Surrogate-model predictions

compound & functional & work of separation [J/m²] \\
\hline
Fm-3m BaSe(100) on P4/nmm NaMgAs(001) & ML-estimated r²SCAN+rVV10 & 0.4 \\
cubic LaS(100)/cubic HfRu(111) & ML-estimated r²SCAN+rVV10 & 2.6 \\